| Crystal | Space group | Case | Theory | Remark | Result |
|---|---|---|---|---|---|
| ZnZrSc2N | P4/mmm, no. 123 | - | ML-r2SCAN | - | resistivity times mean free path along worst axis 24.7 ×10⁻¹⁶ Ω m² |
| BaInSmF6 | P-4m2, no. 115 | - | ML-r2SCAN | - | hole density of states mass 5.8 m_e |
| Pd5RhSe | P4/mmm, no. 123 | - | ML-r2SCAN | - | cohesive energy 4.14 eV/atom |
| NpPuZr2Te4 | P2/m, no. 10 | - | ML-r²SCAN+rVV10 | - | spin polarisation at Fermi level 20 % |
| LiGa2CuI4Br4 | C2/m | - | ML-r²SCAN + SOC | - | conduction spin splitting 0.0 meV |
| PuPb3Na2S6 | P-6, no. 174 | - | ML-r²SCAN shifted to the HSE06 gap | - | efficiency of an ideal solar cell 0.5 μm thick by direct absorption 25.8 % |
| Ni2PtIr | R-3m, no. 166 | - | ML-r2SCAN | - | width of hyperbolic range 0.000 eV |
| InSc4S3 | C2/m, no. 12 | - | ML-r2SCAN | - | cohesive energy 5.07 eV/atom |
| AgIn3Ba2Se6S | R3, no. 146 | - | ML-GW (G₀W₀@r²SCAN) | - | predicted least direct gap with spin-orbit coupling 2.32 eV |
| GeCo2Rh | P4/mmm, no. 123 | - | ML-r2SCAN | - | elastic constant (C44) 114.0 GPa |
| PdLi2O2 | Immm, no. 71 | H interstitial defect | ML-r²SCAN with HSE06 band edges | further charges may be stable | transition level below conduction band (+1/0) 1.30 eV |
| DyIrMn | P-62m, no. 189 | - | ML-r2SCAN | - | interband ε2 (5 eV) 8.12 |
| Mo30Ga7Al7CN14 | P-6m2, no. 187 | - | ML-r2SCAN | - | density 8.35 g/cm³ |
| Fe6AuLa2Si4 | R-3m, no. 166 | - | ML-r2SCAN | - | Young's modulus 134 GPa |
| SnGaRu2 | Amm2, no. 38 | - | ML-r2SCAN | - | rms Fermi velocity 5.62 ×10⁵ m/s |
| Ta (110) in contact with rock salt-structured TaN (001) | - | - | ML-r²SCAN+rVV10 | this method failed a lab check | work of adhesion (at most twice the metal's surface energy) 3.67 J/m² |